Estimates for ideal, clean interfaces

compound	theory	remark	work of separation per unit area [J/m^2]
tetragonal PdS (110) with an orthorhombic Nb3B4 (001) overlayer	ML-predicted r2SCAN+rVV10	this method failed a lab check: work of separation	2.9
hexagonal Ti (0001) with a hexagonal CuS (0001) overlayer	ML-predicted r2SCAN+rVV10	-	4.78
trigonal Ge2Sb2Te5 (0001) with a rhombohedral Al2O3 (0001) overlayer	ML-predicted r2SCAN+rVV10	-	0.41
orthorhombic AlTaO4 (001) with a hcp Os (10-10) overlayer	ML-predicted r2SCAN+rVV10	this method failed a lab check: work of separation	1.75